crystal, space group, system, method, remark, result
rhombohedral GeInTe₃, R-3, "Tb at the Te position (Tb_Te), under the most favorable growth conditions for the defect", ML-r2SCAN+rVV10 with HSE06 band edges, further charges may be stable, formation energy with Fermi level in mid gap 2.36 eV
Sr2Re6S11, R-3c, C on S's site, "an ML model of the study of a defect (r2SCAN+rVV10, against HSE06's band edges)", further charges may be stable, "defect's formation energy in mid-gap, under the growth that favours it 3.00 eV"
ScCd3Hg6B3S15, Imm2, "Hg on Cd's site, in the growth that favours it most", ML-r2SCAN+rVV10 with HSE06 band edges, further charges may be stable, formation energy with Fermi level in mid gap -0.08 eV
CaSi2O5, P-1, "N on O's site, in the growth that favours it most", ML-r2SCAN with HSE06 band edges, further charges may be stable, formation energy with Fermi level in mid gap 1.16 eV
orthorhombic LiNbO₅Ti, Pnma, interstitial Ni atom (Niᵢ), "an ML model of the study of a defect (r2SCAN, against HSE06's band edges)", further charges may be stable, "defect's formation energy in mid-gap, under the growth that favours it -0.66 eV"
monoclinic Cu₂HgSSe₃Si, Cm, "Al at the Si position (Al_Si), under the most favorable growth conditions for the defect", ML-r2SCAN with HSE06 band edges, further charges may be stable, formation energy with Fermi level in mid gap 0.55 eV
cuprite Cu₂O, -, "Mg at the Cu position (Mg_Cu), under the most favorable growth conditions for the defect", ML-r2SCAN with HSE06 band edges, further charges may be stable, formation energy with Fermi level in mid gap 2.55 eV
triclinic ordered Ga₀.₅Al₁.₅O₃, P-1, "interstitial H atom (Hᵢ), under the most favorable growth conditions for the defect", ML-r2SCAN with HSE06 band edges, further charges may be stable, formation energy with Fermi level in mid gap 0.97 eV
Ba3SbN, P63/mmc, "K on Ba's site, in the growth that favours it most", ML-r2SCAN+rVV10 with HSE06 band edges, further charges may be stable, formation energy with Fermi level in mid gap 0.38 eV
trigonal SSeW, P-3m1, "vacancy on the S sublattice (V_S), under the most favorable growth conditions for the defect", ML-r2SCAN+rVV10 with HSE06 band edges, further charges may be stable, formation energy with Fermi level in mid gap 2.22 eV
Zn2AlSiPSe4, I-4, "Si on P's site, in the growth that favours it most", ML-r2SCAN+rVV10 with HSE06 band edges, further charges may be stable, formation energy with Fermi level in mid gap 1.05 eV
cubic PdSi₆₄, P-43m, interstitial H atom (Hᵢ), "an ML model of the study of a defect (r2SCAN, against HSE06's band edges)", further charges may be stable, "defect's formation energy in mid-gap, under the growth that favours it 1.47 eV"
rhombohedral AlN, R3m, Be at the Al position (Be_Al), "an ML model of the study of a defect (r2SCAN, against HSE06's band edges)", further charges may be stable, "defect's formation energy in mid-gap, under the growth that favours it 1.11 eV"
tetragonal NO₄Tb, P-42₁m, "O-on-Tb antisite (O_Tb), under the most favorable growth conditions for the defect", ML-r2SCAN with HSE06 band edges, further charges may be stable, formation energy with Fermi level in mid gap 4.55 eV
rhombohedral Ca₃Ge₃O₁₄TeZr, R-3m, "Ge-on-Zr antisite (Ge_Zr), under the most favorable growth conditions for the defect", ML-r2SCAN with HSE06 band edges, further charges may be stable, formation energy with Fermi level in mid gap 0.41 eV
Li2AgSb, F-43m, "Sb on Li's site, in the growth that favours it most", ML-r2SCAN with HSE06 band edges, further charges may be stable, formation energy with Fermi level in mid gap 2.14 eV